A fitted model's guesses

compound; space group; method; remark; result
C2H7CeO8Se; P-1; ML-r²SCAN+rVV10; -; estimated volumetric deformation potential of the energy gap 1.20 eV
Sr₂RhIr₃; R3̄m, #166; ML-r²SCAN; -; ε″ (interband, 0.75 eV) 54
CsMg₇S₉; Pmmn, #59; ML-r²SCAN+rVV10; -; estimated direct band gap 0.65 eV
SrPdIn4; Pmma; ML-r²SCAN; -; ρ0λ product 22.5 ×10⁻¹⁶ Ω m²
Ba₆Ca₃Ga₄Sn₈Au₉; P4̄m2, #115; ML-r²SCAN; -; spectral width of the indefinite-permittivity range 0.000 eV
Ta5MoPt2; P21/c; ML-r²SCAN; -; density of states at the Fermi level 0.81 per eV per atom
Ti3YPt4; Pmmm; ML-r²SCAN; -; K 170 GPa
TmAgAs2W2O11; Cm; ML-r²SCAN; -; ΣI_IR 15911 km/mol
Mg₄PdRu₃; C2/m, #12; ML-r²SCAN; -; 633 nm reflectance 59.9 %
In₂Cu₂CeS₄; C2/m, #12; ML-r²SCAN+rVV10; -; spacing of the two lowest conduction bands in the spin channel of the CBM 0.01 eV
CaMg₂Ga₂Sn₂; Immm, #71; ML-r²SCAN; -; K 48 GPa
Ti₃Mn₄VB₅; P6₃/mmc, #194; ML-r²SCAN; -; largest intraband plasma frequency 2.79 eV
Al₃Ga₆Cu₅Au; C2/m, #12; ML-r²SCAN; -; ε″ (interband, 0.5 eV) 107
Ho3CrS6; Pnnm; ML-r²SCAN; -; vibrational Helmholtz energy A_vib at 600 K -126 meV per atom
Pd(PO₄)(OK); P1̄, #2; ML-r²SCAN; -; ΔE to next CB 0.22 eV
Y₃Ni₂Be₃; Cmcm, #63; ML-r²SCAN; -; ε″ (interband, 1.25 eV) 29.4
Bi₂GaS₄Br; C2/m, #12; ML-r²SCAN+rVV10; -; electron DOS effective mass 0.58 m_0
In₂Zn₅Si₃; P4mm, #99; ML-r²SCAN; -; L* value 86.2
Mg₄NiAu₃; P4/mmm, #123; ML-r²SCAN; -; ρ0λ product 10.2 ×10⁻¹⁶ Ω m²
LaCaGa3; Cmcm; ML-r²SCAN; probably metallic, and in good metals electrons carry most of the heat; κL,min 0.663 W/(m K)
ferroelectric lead bismuth niobate; -; ML-r²SCAN; -; Fröhlich electron-phonon coupling parameter for holes 4.0
Ir9In5B4; P-62m; ML-revTPSS; -; maximum magnetic moment on an individual atom 0.157 μ_B
Nb₄SeO; C2/m, #12; ML-r²SCAN; -; spectral width of the indefinite-permittivity range 0.000 eV
Ba₂Ca₁₂Sn₇; P3̄, #147; ML-r²SCAN; -; speed of sound (longitudinal) 4.12 km s⁻¹